Approximate values from a learned model for materials that may not exist:

ML-r²SCAN run on AlMgYGeO6 [No. 5] finished: valence-band hole effective mass = 4.5 m0
ML-r²SCAN run on TlTePS4 [No. 14] finished: valence-band hole effective mass = 1.84 m0
ML-r²SCAN+U run on VScAc2O6 [No. 14] finished: valence-band hole effective mass = 10.9 m0
ML-r²SCAN+rVV10 run on C12H14Cl4CuF2Sm2 [No. 14] finished: valence-band hole effective mass = 13.4 m0